# A fitted model's guesses for possibly hypothetical materials (not simulated directly)

[ML-DFT (r2SCAN)] SnMg/a-SiO2 (remark: a learned potential made the glass): unrelaxed work of separation = 0.84 J m-2
[ML-DFT (r2SCAN)] Ir3Al/a-HfO2 (remark: a learned potential made the glass): unrelaxed work of separation = 2.59 J m-2
[ML-DFT (r2SCAN)] crystalline Zr3WN4/a-Al2O3 (remark: a learned potential made the glass): unrelaxed work of separation = 1.18 J m-2
[ML-DFT (r2SCAN)] Ta3Zn/a-HfSiO4 (remark: a learned potential made the glass): unrelaxed work of separation = 1.40 J m-2
[ML-DFT (r2SCAN)] Fe3Cr on amorphous HfSiO4 (remark: a learned potential made the glass): unrelaxed work of separation = 1.60 J m-2
[ML-DFT (r2SCAN)] Ir3Ti/a-HfSiO4 (remark: a learned potential made the glass): unrelaxed work of separation = 1.47 J m-2
[ML-DFT (r2SCAN)] Al3Ru/a-HfSiO4 (remark: a learned potential made the glass): unrelaxed work of separation = 1.22 J m-2
[ML-DFT (r2SCAN)] trivanadium silicide/a-HfSiO4 (remark: a learned potential made the glass): unrelaxed work of separation = 1.61 J m-2
[ML-DFT (r2SCAN)] crystalline Ni3PtN4/a-ZrO2, with 4.5 interfacial O atoms per nm² (remark: a learned potential made the glass): unrelaxed work of separation = 2.94 J m-2
[ML-DFT (r2SCAN)] AlAu/a-ZrO2, with 2 interfacial O atoms per nm² (remark: a learned potential made the glass): unrelaxed work of separation = 2.94 J m-2
[ML-DFT (r2SCAN)] crystalline RhAlN2/a-ZrO2 (remark: a learned potential made the glass): unrelaxed work of separation = 2.69 J m-2
[ML-DFT (r2SCAN)] Ir3Zr/a-HfSiO4 (remark: a learned potential made the glass): unrelaxed work of separation = 1.77 J m-2
[ML-DFT (r2SCAN)] FeIr/a-Al2O3, with 7 interfacial O atoms per nm² (remark: a learned potential made the glass): unrelaxed work of separation = 1.73 J m-2
[ML-DFT (r2SCAN)] ReMo on amorphous ZrO2 with 7 O/nm² between them (remark: a learned potential made the glass): unrelaxed work of separation = 2.90 J m-2
[ML-DFT (r2SCAN)] crystalline TaPdN2 on amorphous ZrO2 (remark: a learned potential made the glass): unrelaxed work of separation = 2.12 J m-2
[ML-DFT (r2SCAN)] lead/a-SiO2 (remark: a learned potential made the glass): unrelaxed work of separation = 0.04 J m-2
[ML-DFT (r2SCAN)] Lu3Ni/a-HfO2 (remark: a learned potential made the glass): unrelaxed work of separation = 3.96 J m-2
[ML-DFT (r2SCAN)] crystalline niobium carbide/a-Al2O3, with 7 interfacial O atoms per nm² (remark: a learned potential made the glass): unrelaxed work of separation = 1.91 J m-2
[ML-DFT (r2SCAN)] CrHf/a-Al2O3 (remark: a learned potential made the glass): unrelaxed work of separation = 3.48 J m-2
[ML-DFT (r2SCAN)] Os3Sb on amorphous Al2O3 (remark: a learned potential made the glass): unrelaxed work of separation = 0.28 J m-2
[ML-DFT (r2SCAN)] crystalline Nb3Au/a-HfSiO4, with 7 interfacial O atoms per nm² (remark: a learned potential made the glass): unrelaxed work of separation = 1.58 J m-2
[ML-DFT (r2SCAN)] Cd3Zr/a-HfO2 (remark: a learned potential made the glass): unrelaxed work of separation = 1.34 J m-2
[ML-DFT (r2SCAN)] crystalline triniobium aluminide/a-ZrO2 (remark: a learned potential made the glass): unrelaxed work of separation = 3.10 J m-2
[ML-DFT (r2SCAN)] Hf3Pb/a-HfO2, with 2 interfacial O atoms per nm² (remark: a learned potential made the glass): unrelaxed work of separation = 3.25 J m-2